Throughout this document, values are a machine-learned model's estimates of what the named functional would produce, not calculations or measurements. Some random noise has been added.

ML-predicted HSE | a defect pair of an O vacancy defect and a vanadium substitutional on Mg in B1 MgO | E_b (isolated defects minus complex) for neutral pair from neutral constituents | 1.72 eV
For the attachment energy (one extra neutral interstitial joining a neutral cluster, positive if bound) for the Al_i defect attached to a monovacancy with three S substituted in its first shell in Ge, the ML-predicted HSE value is 3.5 eV.
Our ML-predicted r²SCAN estimate of the work of separation (relaxed, with the impurity staying on whichever surface gives the lower energy) for HfN(001) covered first with 8.9 Mn atoms per square nanometre and then with Sn(100) (remark: not checked against measurements) is 2.7 J/m^2.
In the ML-predicted r²SCAN description of the Be_Ge substitutional defect at the interface of Ge(110) with an overlayer of TiN (remark: an idealized interface), the segregation energy (energy change on moving the dopant from inside the semiconductor to its most stable interface site) is -0.5 eV.
For reference, the ML-predicted HSE interstitial-to-cluster binding energy for one Pt atom in an interstitial position added to a single P3V defect in diamond-cubic germanium (No. 227) (remark: all defects neutral) is 3.9 eV.
Entry for a vacancy of O next to interstitial B in tetragonal SrTiO3 (I4/mcm): ML-predicted HSE binding energy of the complex (isolated defects minus complex) for neutral pair from neutral constituents = -0.34 eV.
The separation energy per unit area (after relaxation, impurity kept on the side that minimizes the energy) for baddeleyite-structured HfO2(111) coated with Hf(0001), with C impurities at 1.2e15 cm⁻² at the boundary (remark: this method failed a lab check: a work of adhesion's change between two substrates), according to ML-predicted r2SCAN+rVV10, is 0.3 J/m^2.
Method: ML-predicted HSE; property: binding energy E_b (neutral defects, positive means attraction); structure: the B_Zr–Pt_i complex in monoclinic ZrO2; value: 5.7 eV.
ML-predicted r²SCAN interfacial segregation energy for the Te-on-Si substitution sitting between the Cd (hcp) film and the Si(110) surface (remark: an idealized interface): -2.1 eV.
The pair binding energy (neutral defects, positive means attraction) for a nearest-neighbor Hfᵢ–Se_O pair in ferroelectric orthorhombic hafnium oxide, according to ML-predicted HSE, is 0.45 eV.
For the association energy (positive means attraction) for neutral pair from neutral constituents for the vacancy-F pair (Va_Hf–F_O) in zircon-type HfSiO4, the ML-predicted HSE value is 6.59 eV.
The table lists the ML-predicted r²SCAN segregation energy per atom (most stable interface position minus a position inside the semiconductor) for the Sn-on-Si substitution at the interface between amorphous HfO1.22N0.52 and SiGe(001) (remark: an idealized interface; a learned potential made the glass) as about 0.23 eV.
Within ML-predicted r²SCAN, the segregation energy for an interface between HfN and Si(001) containing Ta at an interstitial site (remark: an idealized interface) comes to about -2.3 eV.
For the Cr(110)/α-cristobalite-structured SiO2(111) boundary decorated with N at a dose of 1.3e15 cm^-2 (remark: not checked against measurements), the ML-predicted r²SCAN relaxed work of separation (impurity left on the energetically preferred surface) is about 0.25 J/m^2.
The entry for a missing Zr atom next to a Cl interstitial defect in zircon (ZrSiO4) records the ML-predicted HSE binding energy of the complex (neutral defects, positive means attraction) as 7.0 eV.
System: an interface holding 5.8e14 atoms/cm² of Mn between Tl(0001) and ZrC(001) (remark: not checked against measurements); functional: ML-predicted r²SCAN; relaxed work of separation (cost per unit area of detaching the film, with the impurity on the more favourable face): 1.6 J/m^2.
